crystal  symmetry  functional  maximum longitudinal piezoelectric stress coefficient [C/m2]
CuBe$_2$GaTe$_4$  I$\bar{4}$2m  ML-DFT-r2SCAN  0.20
Al$_2$S$_2$Se  Imm2  ML-r²SCAN+rVV10 and r²SCAN  0.24
SmAl4C3N  Cm  ML-DFT-r2SCAN  1.28
NaRhO$_2$(TeO$_3$)  P2$_1$2$_1$2$_1$  ML-DFT-r2SCAN  0.25
CaZnTi$_2$O$_6$  R3  ML-DFT-r2SCAN  1.05
tribarium tungstate  P1  ML-DFT-r2SCAN  0.30
Tm2Zn2SiO7  P-421m  ML-DFT-r2SCAN  0.40
Al$_2$Mo$_4$S$_3$O$_6$  P321  ML-r²SCAN+U and HSE06  0.12
La$_9$Nd$_3$DyBi$_3$O$_{24}$  Cmc2$_1$  ML-DFT-r2SCAN  0.61
MgTiNi$_2$Sb$_2$  I$\bar{4}$2d  ML-DFT-r2SCAN  0.21
orthorhombic BiAl₃O₆  Pca2₁, no. 29  ML-DFT-r2SCAN  1.18
Cu$_2$GaYSe$_2$S$_2$  C2  ML-DFT-r2SCAN  0.26
CaNa$_2$HfSe$_4$  I222  ML-r²SCAN+rVV10 and r²SCAN  0.32
BiBO  C2  ML-DFT-r2SCAN  1.29
AsSb$_3$S$_6$  Pca2$_1$  ML-DFT-r2SCAN  0.80
Hf$_2$Be$_5$Sn$_3$As$_5$N$_5$  Cc  ML-DFT-r2SCAN  0.44
TlBiP$_2$Se$_6$  P2$_1$  ML-DFT-r2SCAN  1.40
TeN$_2$  C2  ML-DFT-r2SCAN  1.47
K$_4$CaV$_5$O$_{15}$Cl  P4  ML-DFT-r2SCAN  0.69
AlCu$_2$Te$_4$AsSeS  P$\bar{4}$  ML-DFT-r2SCAN  0.18
Cu2SnAlSe2S2  P1  ML-DFT-r2SCAN  0.26
Gd$_3$HgAlS$_7$  P1  ML-r²SCAN and HSE06  1.01
Hf$_7$SnO$_{16}$  P1  ML-DFT-r2SCAN  1.59
Ag$_3$LiP$_2$O$_7$  C222$_1$  ML-DFT-r2SCAN  0.10
CaCe$_2$SnO$_6$  Amm2  ML-DFT-r2SCAN  1.06
PoSe3O8  I4mm  ML-DFT-r2SCAN  1.13
InAl$_3$P$_4$  P$\bar{4}$3m  ML-DFT-r2SCAN  0.03
Cd$_4$SSe$_3$  Pmm2  ML-r²SCAN+rVV10 and r²SCAN  0.29
Y3TiO6  Pm  ML-r²SCAN+U and HSE06  0.67
Sm$_6$Y$_3$Mg$_2$Ga$_5$O$_{23}$  I222  ML-DFT-r2SCAN  0.12
Ba2Si5N8  Pmn21  ML-DFT-r2SCAN  0.16
Si$_2$RuCaSb$_2$  I$\bar{4}$2d  ML-DFT-r2SCAN  0.58